Machine-learning estimates, not calculations

At the ML-estimated HSE06 level, a Cd dopant on a Hf site complexed with a K interstitial defect in baddeleyite-type HfO2 shows a binding energy (positive if they attract) (between neutral defects) of 5.22 eV.
At the estimated HSE06 level, a N dopant on a C site complexed with a Te dopant on a C site in 4H-SiC shows a binding energy (positive if they attract) (between neutral defects) of 0.52 eV.